Estimated by a model fitted to DFT

Task: estimate the surrogate hybrid DFT (HSE06) result for the Sn–Cl complex (Sn_Al–Cl_O) in corundum (aluminum oxide) (remark: shallow levels aren't counted).
Answer: (0/2-) charge transition level above the VBM 7.75 eV

Q: What does ML-hybrid DFT (HSE06) give for the Cu–vacancy complex (Cu_i–V_O) in hafnia (#29)?
A: The E_b (> 0 is attractive) for Fermi level at the conduction band minimum is 1.15 eV.

Q: What does estimated hybrid DFT (HSE06) give for the Re–As complex (Re_Sc–As_O) in bixbyite scandia?
A: The E_b (> 0 is attractive) for As_O^{•••} + Re_Sc^{••} ⇌ (As_O–Re_Sc)^{•••••} is -0.71 eV.

Q: What does estimated hybrid DFT (HSE06) give for the Fe–P complex (Fe_i–P_N) in beta-silicon nitride (#176) (remark: shallow levels aren't counted)?
A: The (3+/2+) charge transition level above the VBM is 0.25 eV.

Task: estimate the ML-hybrid DFT (HSE06) result for the H–N complex (H_i–N_O) in rutile tin dioxide (#136) (remark: shallow levels aren't counted).
Answer: (+/0) charge transition level above the VBM 1.03 eV

Q: What does surrogate hybrid DFT (HSE06) give for the Sb–Ga complex (Sb_Si–Ga_O) in hafnon (hafnium silicate)?
A: The E_b (> 0 is attractive) for Ga_O′′′ + Sb_Si′ ⇌ (Ga_O–Sb_Si)′′′′ is 0.44 eV.

Q: What does ML-DFT (r2SCAN) give for P migration by the vacancy mechanism in AlN (P63mc) (wurtzite, on N's site, paired with a vacancy of N, charge -1)?
A: The migration barrier is 4.95 eV.

Q: What does ML-estimated hybrid DFT (HSE06) give for the Fe–Sc complex (Fe_i–Sc_In) in IGZO (#10) (an ordered alloy)?
A: The E_b (> 0 is attractive) for Sc_In^{×} + Fe_i^{••••} ⇌ (Sc_In–Fe_i)^{••••} is 0.26 eV.

Task: estimate the ML-DFT (r2SCAN) result for As migration by the interstitial mechanism in BeO (P63mc) (wurtzite, charge +3).
Answer: migration barrier 1.93 eV

Q: What does ML-predicted hybrid DFT (HSE06) give for the Cr–F complex (Cr_i–F_N) in gallium nitride?
A: The E_b (> 0 is attractive) for F_N^{••} + Cr_i^{••} ⇌ (F_N–Cr_i)^{••••} is -1.78 eV.

Q: What does ML-estimated hybrid DFT (HSE06) give for the Sb–As complex (Sb_Ga–As_Ga) in gallium arsenide?
A: The E_b (> 0 is attractive) for As_Ga^{×} + Sb_Ga^{••} + e⁻ ⇌ (As_Ga–Sb_Ga)^{•} is 0.3 eV.

Task: estimate the surrogate hybrid DFT (HSE06) result for the P–Ge complex (P_Si–Ge_Si) in low quartz (silica) (remark: shallow levels aren't counted).
Answer: (+/-) charge transition level above the VBM 5.52 eV

Task: estimate the estimated hybrid DFT (HSE06) result for the vacancy–Mo complex (V_O–Mo_Zn) in zinc oxide.
Answer: E_b (> 0 is attractive) for Fermi level in the middle of the gap -0.55 eV

Q: What does ML-hybrid DFT (HSE06) give for interstitial Ni next to interstitial Ni in CaF2 (Fm-3m)?
A: The E_b (> 0 is attractive) for neutral pair from neutral constituents is 0.55 eV.

Q: What does surrogate DFT (r2SCAN) give for Se migration by the vacancy mechanism in TiSi2 (Fddd) (C54, on Si's site, paired with a vacancy of Si)?
A: The migration barrier is 1.01 eV.

Q: What does ML-predicted hybrid DFT (HSE06) give for the P–Ag complex (P_Si–Ag_C) in 4H-silicon carbide (remark: shallow levels aren't counted)?
A: The (2+/+) charge transition level above the VBM is 0.29 eV.

Q: What does estimated hybrid DFT (HSE06) give for the Mg–Bi complex (Mg_C–Bi_C) in carbon (#227) (remark: shallow levels aren't counted)?
A: The (0/-) charge transition level above the VBM is 3.23 eV.

Task: estimate the ML-estimated hybrid DFT (HSE06) result for K on Sn's site next to Mo on Sn's site in α-SnO (P4/nmm).
Answer: E_b (> 0 is attractive) for Fermi level at the valence band maximum 0.53 eV

Q: What does surrogate hybrid DFT (HSE06) give for the Ge–Ag complex (Ge_Si–Ag_Si) in silicon (remark: shallow levels aren't counted)?
A: The (+/0) charge transition level below the CBM is 0.95 eV.

Q: What does estimated DFT (r2SCAN) give for the Ni–vacancy pair moving on the B sublattice in zinc-blende boron arsenide (q = 0)?
A: The migration barrier is 3.25 eV.

Task: estimate the estimated hybrid DFT (HSE06) result for La on In's site next to interstitial Fe in bixbyite In2O3 (Ia-3) (remark: shallow levels aren't counted).
Answer: (+/0) charge transition level above the VBM 2.57 eV

Task: estimate the surrogate hybrid DFT (HSE06) result for Y migration by the interstitial mechanism in ZrO2 (P21/c) (monoclinic, charge +1).
Answer: migration barrier 2.25 eV

Q: What does surrogate hybrid DFT (HSE06) give for the Mg–In complex (Mg_Hf–In_Zr) in HZO (#7) (an ordered alloy) (remark: shallow levels aren't counted)?
A: The (0/-) charge transition level above the VBM is 1.01 eV.

Q: What does ML-predicted hybrid DFT (HSE06) give for the Sc–Ca complex (Sc_Mg–Ca_Mg) in magnesium oxide?
A: The E_b (> 0 is attractive) for Ca_Mg^{×} + Sc_Mg^{•} ⇌ (Ca_Mg–Sc_Mg)^{•} is -0.03 eV.

Q: What does surrogate hybrid DFT (HSE06) give for the vacancy–N complex (V_Ga–N_Sb) in gallium antimonide (remark: shallow levels aren't counted)?
A: The (-/2-) charge transition level above the VBM is 0.22 eV.

Task: estimate the estimated hybrid DFT (HSE06) result for the Mn–Hf complex (Mn_i–Hf_Al) in aluminum arsenide.
Answer: E_b (> 0 is attractive) for Hf_Al^{•} + Mn_i^{•} ⇌ (Hf_Al–Mn_i)^{••} -0.11 eV

Task: estimate the ML-hybrid DFT (HSE06) result for Ni_i diffusion in ordered zinc-blende SiGe (q = 0).
Answer: migration barrier 0.46 eV

Task: estimate the estimated hybrid DFT (HSE06) result for F on O's site next to P on O's site in beta-Ga2O3 (C2/m) (remark: shallow levels aren't counted).
Answer: (4+/2+) charge transition level above the VBM 1.51 eV

Task: estimate the surrogate hybrid DFT (HSE06) result for the Y–Ni complex (Y_Al–Ni_Al) in rhombohedral perovskite LAO.
Answer: E_b (> 0 is attractive) for Ni_Al′ + Y_Al^{×} ⇌ (Ni_Al–Y_Al)′ 0.06 eV

Q: What does estimated hybrid DFT (HSE06) give for the Cu–Sr complex (Cu_i–Sr_Ga) in gallium phosphide (remark: shallow levels aren't counted)?
A: The (+/0) charge transition level above the VBM is 0.02 eV.

Task: estimate the ML-hybrid DFT (HSE06) result for the W–B complex (W_Ti–B_Ti) in anatase titanium dioxide (#141) (remark: shallow levels aren't counted).
Answer: (+/0) charge transition level above the VBM 3.37 eV

Task: estimate the surrogate hybrid DFT (HSE06) result for the Ti–Ge complex (Ti_Ge–Ge_O) in rutile germania (#136).
Answer: E_b (> 0 is attractive) for Fermi level in the middle of the gap 0.42 eV